Calculated results with some random noise added

We ran approximate HSE06 on a single H interstitial immediately neighbouring an interstitial N atom in wurtzite GaN and found that its distance of the +1/0 level below the conduction band is 1.51 eV.